Surrogate-model predictions

estimated r2SCAN+rVV10 run on PtCoO2(0001) deposited on BaAgSb(10-10) (remark: this method failed a lab check: work of separation) finished: work of separation = 2.6 J/m²
estimated r2SCAN+rVV10 run on Pd7Se4(110) deposited on hexagonal MoS2(0001) (remark: this method failed a lab check: work of separation) finished: work of separation = 0.7 J/m²
estimated r2SCAN+rVV10 run on AlTi4N3(0001) deposited on RbErO2(10-14) (remark: this method failed a lab check: work of separation) finished: work of separation = 1.6 J/m²
estimated r2SCAN+rVV10 run on TbMg(100) deposited on ScAl3(100) finished: work of separation = 2.4 J/m²
estimated r2SCAN+rVV10 run on ZrRh3(100) deposited on MoP2(010) finished: work of separation = 4 J/m²
estimated r2SCAN+rVV10 run on TaMoN(001) deposited on Gd3GaO6(110) (remark: this method failed a lab check: work of separation) finished: work of separation = 1.2 J/m²
estimated r2SCAN+rVV10 run on Ta2C(0001) deposited on Co2Si(101) finished: work of separation = 5.8 J/m²
estimated r2SCAN+rVV10 run on MgCu2(111) deposited on YCo5(0001) finished: work of separation = 3.9 J/m²
estimated r2SCAN+rVV10 run on Pt2Si(101) deposited on AlTi4N3(0001) finished: work of separation = 4.5 J/m²
estimated r2SCAN+rVV10 run on SiC(100) (F-43m) deposited on YInO3(10-10) finished: work of separation = 4.2 J/m²
estimated r2SCAN+rVV10 run on P63/mmc Mg(10-11) on I-42d CdGeAs2(100) (remark: this method failed a lab check: work of separation) finished: work of separation = 1.3 J/m²
estimated r2SCAN+rVV10 run on TiAl(101) deposited on LaMg(110) finished: work of separation = 2.3 J/m²
estimated r2SCAN+rVV10 run on Pt3Sn(111) coating on N-terminated Ta2N(−12−11) (remark: this method has passed no lab check, and failed one on pairs that react) finished: work of separation = 3.2 J/m²
estimated r2SCAN+rVV10 run on Bi(01-12) deposited on Pr2O2S(0001) (remark: this method failed a lab check: work of separation) finished: work of separation = 0.5 J/m²
estimated r2SCAN+rVV10 run on Ca(001) coating on Li2CO3(001) (remark: this method failed a lab check: a work of adhesion's change between two substrates) finished: work of separation = 0.6 J/m²
estimated r2SCAN+rVV10 run on Au(111) deposited on PbSb2O6(10-12) (remark: this method failed a lab check: work of separation) finished: work of separation = 0.8 J/m²